Estimates, from a fitted model

compound | ML-estimated α_L [10⁻⁶ K⁻¹]
Nb2Ni3S8 is 15
MnSi3 is 11
InFe2Mo is 11
Co5.8W7.2 is 7.7
PdEu2 is 23
Mn3Sb2 is 26
Mg3(AsO4)2 is 9
LiCo(SO4)2 is 14
NaNiSnF5 is 21
Ce2Ti2NbO10 is 8.0
Lu3Ni2Pt5 is 11
Sr0.4Ca1.6VN3 is 10
Gd0.49Sc1.51Se3 is 12
Be2NbN3 (Cmc21, no. 36) is 6.9
LiYGe is 15
H0.46Fe0.9Mg0.1O2 (Pnnm, no. 58) is 10